# Estimates from a network trained on simulations for real and hypothetical materials

Compound, Symmetry, System, Method, Remark, Result
C21H16Nb2O, "Cc, No. 9", -, ML-r2SCAN+rVV10, -, valence-band hole effective mass 14.5 m_e
"Amm2 La4O4Se3(100) on Pnma LaBO3(100), fit 2", -, -, ML-r2SCAN+rVV10 with HSE06 band edges, -, valence band step from the substrate to the film 2.19 eV
Sr2Bi2O2Se3, "C2/m, No. 12", -, ML-DFT-r2SCAN, -, B0 41.3 GPa
Hf3Ta2Si3, P63/mcm, (11-22) surface, ML-DFT-r2SCAN, -, surface formation energy 2.36 J m⁻²
Rb2TaSeBr5, "I4mm, No. 107", -, ML-r2SCAN+rVV10, -, valence-band hole effective mass 1.37 m_e
hexagonal WSe2(0001) grown on rhombohedral NiCl2(0001), -, -, ML-r2SCAN+rVV10 with HSE06 band edges, -, valence band step from the substrate to the film 2.89 eV
Ca2Pd4AuSb3, P-4m2, (001) surface, ML-r2SCAN+D4, -, workfunction 3.49 eV
Zn3Ge3N4 (011), "P1, No. 1", -, an ML model of the study of adsorption in HSE06+D4 (starting from r2SCAN's structures), -, energy of adsorption of nitrogen from D4-corrected HSE06 0.95 eV
amorphous 56B2O3·44Al2O3, -, -, ML-r2SCAN+rVV10, a learned potential made the glass, mass density (ρ) 2.41 g/cc
La2Hf2O7, "Cmc21, No. 36", "neutral La vacancy, La-rich chemical potentials", ML-DFT-r2SCAN, -, E_f 13.21 eV
"junction between HgZnS (Hg content 50%) and AlGaAs (Al content 93.75%), strained to GaAs (110)", -, -, ML-HSE06 + spin-orbit coupling, this method failed a lab check, valence band step from the second layer to the first layer -0.63 eV
Ti3Ta/a-HfSiO4 interface, -, -, ML-DFT-r2SCAN, a learned potential made the glass, unrelaxed Wad 3.16 J m⁻²
K on Ge(111), -, -, ML-r2SCAN with HSE06 band edges, this method failed a lab check, electron injection barrier 0.75 eV
BaTa7In3O14 (0001), "R-3, No. 148", -, "ML-BEEF-vdW, on RPBE's structures", -, adsorption energy ΔE_S calculated with the BEEF-vdW functional -0.58 eV
trigonal MgCl2(0001) on top of cubic InP(111)B, -, -, ML-r2SCAN+rVV10, this method failed a lab check, work of separation 0.21 J m⁻²
MgAl2SiN4, "I-42m, No. 121", "P-on-Si substitution, optimal growth conditions for forming the defect", ML-r2SCAN with HSE06 band edges, further charges may be stable, defect formation energy E^f for a mid-gap Fermi level -0.68 eV
"junction between InGaSb (In content 43.75%) and AlAsSb (Sb content 87.5%), strained to InAs (001)", -, -, ML-HSE06 + spin-orbit coupling, this method failed a lab check, valence band step from the second layer to the first layer 0.67 eV
amorphous Y54Mg31La10As5 oxide, -, -, ML-DFT-r2SCAN, a learned potential made the glass, formation energy -3.29 eV/atom
largely disordered ZrTi/a-Al2O3 interface, -, -, ML-DFT-r2SCAN, a learned potential made the glass; this method failed a lab check, effective metal work function 3.59 eV
K3Cu(PN)4, "R3c, No. 161", -, ML-DFT-r2SCAN, -, static k value 7.8
Sr3Si(BF4)4F6, P1, -, ML-DFT-r2SCAN, -, B0 30.1 GPa
cubic HoTl(110) on top of trigonal Ti2O(0001), -, -, ML-r2SCAN+rVV10, this method failed a lab check, work of separation 2.94 J m⁻²
amorphous 63ZrO2·28SnO2·9HfO2, -, -, ML-r2SCAN with HSE06's shift, a learned potential made the glass; this method failed a lab check, estimated optical band gap Eg from the Tauc plot 4.48 eV
amorphous W12Ge20Te43S25, -, -, ML-r2SCAN+rVV10, a learned potential made the glass, formation energy -0.13 eV/atom
Ru(0001) on ZnAl2O4(001) (spinel structure), -, -, ML-r2SCAN+rVV10 with HSE06 band edges, -, electron injection barrier 2.68 eV
CdSO3, P21/c, -, ML-DFT-r2SCAN, -, high-frequency dielectric constant ε∞ (r2SCAN) 3.20
NaNb(BO3)2, "Fddd, No. 70", -, ML-r2SCANh, -, static k value 10.3
cubic Ir(111) on top of CrSi2-type NbGe2(0001), -, -, ML-r2SCAN+rVV10, this method failed a lab check, work of separation 4.98 J m⁻²
"cubic SrO(100) grown on SiO2(101) (P41212), coincidence cell 2", -, -, ML-r2SCAN+rVV10 with HSE06 band edges, -, valence band step from the substrate to the film 2.32 eV
NiCo2Te6, "C2/m, No. 12", -, ML-DFT-HSE06, -, estimated bandgap energy 0.00 eV
Bi3Lu/a-Al2O3 interface, -, -, ML-DFT-r2SCAN, a learned potential made the glass, unrelaxed Wad 0.97 J m⁻²
YRu5Al4, "P4/mmm, No. 123", -, ML-DFT-r2SCAN, -, enthalpy of formation -0.57 eV/atom